Predictions of a model fitted to DFT (not calculations).

[ML-r2SCAN] Na2CuInF7 in Pnma, no. 62, T/K = 300: 100 × κC/(κP + κC) = 41.6
[ML-r2SCAN+rVV10] AgGaAt4 in I-4, at 300 K: 100 × κC/(κP + κC) = 16.6
[ML-r2SCAN] SrSnF6 in R-3, at 300 K: 100 × κC/(κP + κC) = 30.8
[ML-r2SCAN] Cd2GdSbO6 in P21/c, at 300 K: 100 × κC/(κP + κC) = 20.2
[ML-r2SCAN] Mg4Ge2Se7S in C2/c, no. 15, T/K = 300: 100 × κC/(κP + κC) = 13.3
[ML-r2SCAN] BPH6 in R3, at 300 K: 100 × κC/(κP + κC) = 14.4
[ML-r2SCAN] Li3Sr2NbN4 in Pnnm, no. 58, T/K = 300: 100 × κC/(κP + κC) = 18.6
[ML-r2SCAN] GdTmO3 in Pnma, no. 62, T/K = 300: 100 × κC/(κP + κC) = 26.2
[ML-r2SCAN] AgAlAs4O8 in F-43m, no. 216, T/K = 300: 100 × κC/(κP + κC) = 37.0
[ML-r2SCAN] CaY2O4 in Pnma, at 300 K: 100 × κC/(κP + κC) = 21.2
[ML-r2SCAN] Ca2YZr2AgAsO12 in P-1, at 300 K: 100 × κC/(κP + κC) = 18.6
[ML-r2SCAN+rVV10] KBr in Pm-3m, no. 221, T/K = 300: 100 × κC/(κP + κC) = 8.1
[ML-r2SCAN+rVV10] KBi4O6I in P6/mmm, no. 191, T/K = 300: 100 × κC/(κP + κC) = 10.5
[ML-r2SCAN+U] Ca2FeAsO6 in Fm-3m, no. 225, T/K = 300: 100 × κC/(κP + κC) = 13.2
[ML-r2SCAN+rVV10] Y2GeCl2 in P-3m1, at 300 K: 100 × κC/(κP + κC) = 1.6
[ML-r2SCAN] RhAsTe in P213, no. 198, T/K = 300: 100 × κC/(κP + κC) = 0.4